Machine-learning estimates, not calculations

ML-estimated r2SCAN+rVV10 predicts that Cd(0001) on In2O3(11−20) (corundum structure) (remark: this method failed a lab check: a work of adhesion's change between two substrates) has a reversible work per unit area to separate the interface into two free surfaces of 0.89 J/m^2.